- Ta(110)/BeAl2O4(100) interface: ML-r2SCAN+rVV10 with HSE06 band edges n-type SBH 4.3 eV